Estimated by a model fitted to DFT

According to ML-predicted r²SCAN+rVV10, P213 PdGa(100) on C2/c LiTa3O8(110) (remark: this method failed a lab check: work of separation) has a work of separation of 0.56 J m⁻².
According to ML-predicted r²SCAN+rVV10, YZn(100) (Pm-3m) on a NaInS₂(10-11) (R-3m) substrate (remark: this method failed a lab check: work of separation) has a work of separation of 2.62 J m⁻².
At the ML-predicted r²SCAN+rVV10 level, MgPd(100) (Pm-3m) on an AlAs(110) (F-43m) substrate (remark: this method failed a lab check: work of separation) shows a work of separation of 1.99 J m⁻².
According to ML-predicted r²SCAN+rVV10, SrSn(001) (Cmcm) on a ZnSnAs₂(101) (I-42d) substrate (remark: this method failed a lab check: work of separation) has a work of separation of 0.95 J m⁻².
At the ML-predicted r²SCAN+rVV10 level, Fd-3m HfMo2(111) on Fm-3m Ir(110) shows a work of separation of 5.97 J m⁻².
According to ML-predicted r²SCAN+rVV10, Pr₂O₃(0001) (P-3m1) on a CaF₂(111) (Fm-3m) substrate has a work of separation of 1.51 J m⁻².
According to ML-predicted r²SCAN+rVV10, V(100) (Im-3m) on a PdP₂O₆(010) (Pmna) substrate (remark: this method failed a lab check: work of separation) has a work of separation of 1.9 J m⁻².
According to ML-predicted r²SCAN+rVV10, Ta₃AlC₂(0001) (P6₃/mmc) on an Al(100) (Fm-3m) substrate has a work of separation of 4.1 J m⁻².